Compound & Symmetry & Method & Plasma frequency [eV] \\
\hline
C$_3$Rh$_4$Zn & R$\bar{3}$m & ML-r²SCAN & 3.85 \\
ordered Ba$_{0.8}$Ca$_{0.2}$Cu & P4/mmm & ML-r²SCAN & 3.94 \\